Machine-learning estimates, not calculations

{"compound": "cubic diamond (C)", "system": "interstitial Na atom paired with an interstitial Fe atom", "method": "estimated DFT-HSE06", "association energy (positive = bound) for neutral defects [eV]": 2.53}
{"compound": "monoclinic ZrO2", "space_group": "P21/c", "system": "S on O's site next to interstitial Na", "method": "ML-predicted DFT-HSE06", "association energy (positive = bound) for neutral defects [eV]": 0.3}
{"compound": "zinc-blende GaAs", "system": "interstitial Cl atom paired with an As self-interstitial", "method": "ML-predicted DFT-HSE06", "association energy (positive = bound) for neutral defects [eV]": 1.1}
{"compound": "CuAu-I ordered InGaAs2", "space_group": "P-4m2", "system": "Lu on Ga's site next to interstitial Cu, an ordered alloy", "method": "ML-predicted DFT-HSE06", "association energy (positive = bound) for neutral defects [eV]": 0.15}
{"compound": "zinc-blende CdTe", "system": "Zn-for-Cd substitution paired with a Na-for-Cd substitution", "method": "surrogate DFT-HSE06", "association energy (positive = bound) for Na(Cd)^{-} + Zn(Cd)^{0} ⇌ (Na(Cd)-Zn(Cd))^{-} [eV]": 0.05}
{"compound": "anatase TiO2", "space_group": "I41/amd", "system": "vacancy of O next to interstitial Li", "method": "surrogate DFT-HSE06", "association energy (positive = bound) for V(O)^{2+} + Li(i)^{+} ⇌ (V(O)-Li(i))^{3+} [eV]": -0.13}
{"compound": "diamond cubic Si", "space_group": "Fd-3m", "system": "interstitial Cu next to interstitial Si", "method": "ML-estimated DFT-HSE06", "association energy (positive = bound) for Cu(i)^{+} + Si(i)^{+} ⇌ (Cu(i)-Si(i))^{2+} [eV]": 0.35}
{"compound": "α-Al2O3", "space_group": "R-3c", "system": "B on Al's site next to Ga on O's site", "method": "ML-estimated DFT-HSE06", "association energy (positive = bound) for n-type limit, EF = Ec [eV]": 1.17}